Estimates for ideal, clean interfaces

Calculations on hexagonal WB₂(101̄2) deposited on hexagonal NbN(101̄1) with ML-estimated r2SCAN+rVV10 yield a work of separation of 4.5 J/m².